Estimates, from a fitted model

Panel (b): P321 Na2SnF6, room-temperature ML-estimated α_L 20 10⁻⁶/K. Panel (b): Be3Al2Ge6Te18, room-temperature ML-estimated α_L 10 10⁻⁶/K. Panel (b): FeAgBeGa intermetallic, room-temperature ML-estimated α_L 5.5 10⁻⁶/K.